Estimates, from a fitted model

ML-estimated longitudinal acoustic velocity [km·s⁻¹]:
Cu₂Si₀.₁Ge₀.₉Se₃ = 4.04
CCr₂In = 5.6
Ba0.42Ni4Sb7.43Sn4.57 = 4.25
C₃Co₂Mn₃Ni = 6.4
Bi₉Mn₂NaS₂Se₁₄ = 3.03
Ba₀.₄₂Ni₄Sn₁₀.₄Sb₁.₆ = 4.08